ordered AlTe0.75S0.25 (space group R3m, #160), (01-15) facet by ML-r²SCAN+rVV10 → surface formation energy 0.52 J m-2
CaHfO3/CaZrO3 heterojunction, pseudomorphic on Ba0.5Ca0.5Sn0.75Ti0.25O3(001) by an ML model of a dielectric-dependent hybrid with spin–orbit coupling (remark: this method failed a lab check) → ΔE_v (first layer relative to the second layer) 0.05 eV